AlAs$_{0.0625}$Sb$_{0.9375}$/In$_{0.3125}$Al$_{0.6875}$As$_{0.125}$Sb$_{0.875}$ heterojunction, pseudomorphic on GaSb(001) | ML-HSE06 with spin–orbit coupling (remark: this method failed a lab check) | valence-band edge of AlAs$_{0.0625}$Sb$_{0.9375}$ above that of In$_{0.3125}$Al$_{0.6875}$As$_{0.125}$Sb$_{0.875}$ -0.19 eV
Lu$_2$Ni$_6$Pd$_4$Sc$_2$Si (Pnnm, no. 58) | ML-r²SCAN, quasi-harmonic to first order | α$_V$/3 at 300 K (r2SCAN) 11.6 ppm/°C
I41md TaAs(103) on Fm-3m Ir2P(110) | ML-r²SCAN+rVV10 (remark: this method failed a lab check) | work per unit area to separate the interface into two free surfaces 2.70 J/m^2
SiTa$_4$ (C2, no. 5) | ML-DFT (r2SCAN) | formation energy per atom -0.31 eV atom⁻¹